Predictions of a model fitted to DFT for materials that may not exist.

We ran ML-DFT (r2SCAN) on Zn$_3$AuTi$_4$ (Pmma, #51) and found that its predicted energy band gap is 0.00 eV.
We ran ML-HSE06 on a learned potential's paths on O vacancy hopping in Zr$_2$MgSrO$_6$ (Pcca, #54) (ion charge: -2, path: the easiest) and found that its E$_m$ is 0.62 eV.
When Cr$_2$AlC(0001) [P6$_3$/mmc]/CuInS$_2$(101) [I$\bar{4}$2d] is calculated with ML-r2SCAN+rVV10 (remark: this method failed a lab check), the work of separation is 2.90 J/m².
We ran ML-DFT (r2SCAN) on the Pt$_7$Cu/3C-SiC(100) interface and found that its interfacial energy γ is -0.18 J/m².
We ran ML-hybrid DFT (HSE06) on amorphous S$_{0.45}$Ge$_{0.28}$Te$_{0.14}$Ga$_{0.13}$ (remark: a learned potential made the glass) and found that its predicted E$_{gap}$ (excl. tail states) is 2.08 eV.
We ran ML-r2SCAN+rVV10 with HSE06 band edges on a K$_3$Bi(0001) [P6$_3$/mmc]/BP(111)A [F$\bar{4}$3m] junction, coincidence cell 2 and found that its valence band discontinuity ΔE$_v$ (positive if higher in K$_3$Bi) is 0.42 eV.
When Al8Ag8Se6S9O (R3) is calculated with ML-hybrid DFT (HSE06), the predicted energy band gap is 2.51 eV.
We ran ML-r2SCAN+rVV10 on a (010)-oriented surface of InNbY$_2$ (Cmcm, #63) and found that its workfunction is 3.52 eV.
We ran ML-r2SCAN+rVV10 on amorphous Zr$_{0.54}$Sc$_{0.46}$O$_{1.77}$ (remark: a learned potential made the glass) and found that its ΔE$_{form}$ is -3.73 eV per atom.
When amorphous Si$_{0.56}$La$_{0.24}$Al$_{0.2}$O$_{1.78}$ is calculated with ML-r2SCAN+rVV10 (remark: a learned potential made the glass), the ΔE$_{form}$ is -3.23 eV per atom.
We ran ML-r2SCAN with HSE06's shift on amorphous Ge$_{0.45}$Se$_{0.36}$Mg$_{0.19}$ (remark: a learned potential made the glass; this method failed a lab check) and found that its predicted Tauc optical gap is 1.06 eV.
We ran ML-r2SCAN with HSE06's shift on amorphous Al27Nb27Hf24Si22 oxide (remark: a learned potential made the glass; this method failed a lab check) and found that its predicted Tauc optical gap is 4.52 eV.